Neural-network predictions for materials that may not exist (not simulated directly):

When InGaAs2(001) covered by WIr is calculated with ML-r2SCAN, the interface energy per unit area is 1.32 J/m^2.
When GaP(100) covered by NbCo2 is calculated with ML-r2SCAN, the interface energy per unit area is 0.71 J/m^2.
We ran ML-r2SCAN on TiSi2 on F-terminated diamond(111) and found that its interface energy per unit area is -4.09 J/m^2.
We ran ML-r2SCAN on InAlAs2(001) covered by WNi4 and found that its interface energy per unit area is 0.80 J/m^2.
When Re2P on diamond(001) is calculated with ML-r2SCAN, the interface energy per unit area is 4.13 J/m^2.
We ran ML-r2SCAN on GaP(110) covered by Hf3Rh5 and found that its interface energy per unit area is 0.72 J/m^2.
When AlSb(110) covered by ErSb is calculated with ML-r2SCAN, the interface energy per unit area is 0.67 J/m^2.
We ran ML-r2SCAN on NbNi3 on GaN(0001) and found that its interface energy per unit area is 1.92 J/m^2.
When Ge(110) covered by CuAl2 is calculated with ML-r2SCAN, the interface energy per unit area is 0.89 J/m^2.
When Si(100) covered by CoPt, with In segregation is calculated with ML-r2SCAN, the interface energy per unit area is -0.80 J/m^2.
When diamond(110) covered by RuZn3 is calculated with ML-r2SCAN, the interface energy per unit area is 4.11 J/m^2.
We ran ML-r2SCAN on Au5Sn on Ge(001) and found that its interface energy per unit area is 0.34 J/m^2.
When RhGa on Cd2SeTe(001) is calculated with ML-r2SCAN, the interface energy per unit area is 0.93 J/m^2.
When GaSb(100) covered by TaSn2 is calculated with ML-r2SCAN, the interface energy per unit area is 0.84 J/m^2.
When Sc5Sn3 on F-terminated diamond(111) is calculated with ML-r2SCAN, the interface energy per unit area is -5.11 J/m^2.
We ran ML-r2SCAN on ZnO(0001) covered by TaPt3 and found that its interface energy per unit area is 1.17 J/m^2.